Approximate values: calculated results with some random noise added.

Here the binding energy (positive if they attract) (between neutral defects) for B on C's site next to P on C's site in 4H-SiC (P63mc) is given by approximate HSE as about 2.7 eV.
Within approximate r²SCAN+rVV10 with HSE06 band edges, the hole barrier from the lower sheet into the upper for a vertical MgCl2/SnS2 heterostructure of monolayers (remark: this method failed a lab check: barrier for holes) comes to about 2.22 eV.
Evaluating the top of the highest hop in which the guest moves for migration of the Nb_Co–Vac_Co pair in fluorite-type CoSi2 (Fm-3m, No. 225) with approximate r²SCAN gives 2.22 eV.
The segregation energy per defect for Mo Σ3(112) GB + C_i (site 2, 3× cell), according to approximate r²SCAN (Ansatz, on a learned potential's structure, coarse mesh), is about -1.13 eV.
Note that the approximate HSE migration barrier (within the (0 0 1) plane) for Mo_i diffusion in bulk 2H-WSe2 (P6_3/mmc, No. 194, q=+2, unpaired electrons: 4) (remark: r2SCAN's barrier changed by -0.13 eV from the smaller supercell to the larger, so it may not be converged in the cell's size) is 0.81 eV.
The metastable transition level below conduction band (+1/0) obtained with approximate HSE for Hf on Y's site next to interstitial H in cubic Y2O3 (Ia-3) is 4.38 eV.
With approximate r²SCAN, the top of the highest hop in which the guest moves for migration of the Pd_Ni–Vac_Ni pair in fluorite-type NiSi2 (Fm-3m, No. 225) (remark: In r2SCAN the search met a form with two or more host atoms on other elements' sites, 2.0 eV under the path's top) is 3.11 eV.
Density functional theory with approximate r²SCAN puts the metastable transition level above valence band (+5/+4) for a C–Zr defect pair (C_O–Zr_In) in cubic In2O3 (remark: the host may rearrange around C_O–Zr_In(+5); C_O–Zr_In(+5) may not be converged) at 1.2 eV.
Checked the approximate HSE transition level below conduction band (+6/0) for a C–vacancy defect pair (C_O–Vac_O) in monoclinic ZrO2 (P2_1/c, No. 14) (remark: C_O–v_O(+6) may not be converged) and got about 1.90 eV.
Property: migration barrier (along [0 0 1]); system: Br_i diffusion in rutile SnO2 (P4_2/mnm, No. 136, q=-1) (remark: In r2SCAN a form with the displaced host atom further from the guest, or the host further rearranged, lies up to 0.5 eV below the lowest compact form); approximate HSE value: 0.15 eV.
Note that the approximate HSE shift of the band offsets (In0.5Al0.5As less In0.5Ga0.5As) for N_As at the In0.5Al0.5As/In0.5Ga0.5As(001) interface (1.44×10¹⁴ atoms/cm²) is about 0.0 eV.
Question: For N in Pd at 800 K, what is the free energy of segregation to grain boundaries in approximate r²SCAN? Answer: about -0.2 eV.
[approximate r²SCAN+rVV10 with HSE06 band edges] The valence offset (film less substrate) for P-43m Cu3TaTe4(100) on C2/m Ga2O3(100) is about 3.3 eV.
Approximate r²SCAN (VASP, relaxed) shift of the electron barrier for B in a void of the film (site 1, with 1 Ti as neighbours) at a contact of amorphous Ti0.50Si0.50 on Si, sample 22: 0.0 eV.
